ML estimates

| formula | space group | case | functional | four phonon percent of heat carrying phonons scattering |
|---|---|---|---|---|
| La3Si5Mo3Se9S7 | P1, #1 | 300 K | ML-r2SCAN | 5.9 |
| Na2WO4 | Fd-3m | at 300 K | ML-r2SCAN | 11.5 |
| ordered ZnSe0.5S2.5 | C2/c, #15 | 300 K | ML-r2SCAN | 15.3 |
| Ga2MoO6 | P42/mnm | at 300 K | ML-r2SCAN | 11.4 |